At the ML-r2SCAN with hybrid band edges level, the TiₓHf₁₋ₓO₂ (x = 0.7)/monolayer WS₂ heterojunction (remark: a learned potential made the glass; this method failed a lab check) shows an electron barrier height of 0.35 eV. According to ML-r2SCAN with hybrid band edges, the Tb₂O₃/GaN heterojunction (remark: a learned potential made the glass; this method failed a lab check; 4f levels left out) has an electron barrier height of 1.19 eV. At the ML-r2SCAN with hybrid band edges level, the La₂Hf₂O₇/GaN heterojunction (remark: a learned potential made the glass; this method failed a lab check) shows an electron barrier height of 1.84 eV. According to ML-r2SCAN with hybrid band edges, amorphous Nb0.8Ca0.2O2.2 on GaAs (remark: a learned potential made the glass; this method failed a lab check) has an electron barrier height of 0.83 eV. According to ML-r2SCAN with hybrid band edges, the DyO₀.₉₁N₀.₃₉/4H-SiC heterojunction (remark: a learned potential made the glass; this method failed a lab check; 4f levels left out) has an electron barrier height of -0.43 eV. At the ML-r2SCAN with hybrid band edges level, the TiₓHf₁₋ₓO₂ (x = 0.6)/4H-SiC heterojunction (remark: a learned potential made the glass; this method failed a lab check) shows an electron barrier height of -0.13 eV. At the ML-r2SCAN with hybrid band edges level, the Si₀.₈Zn₀.₂O₁.₈/4H-SiC heterojunction (remark: a learned potential made the glass; this method failed a lab check) shows an electron barrier height of 1.86 eV. At the ML-r2SCAN with hybrid band edges level, the N₀.₉Nb₀.₁O₂.₅/GaN heterojunction (remark: a learned potential made the glass; this method failed a lab check) shows an electron barrier height of 2.29 eV.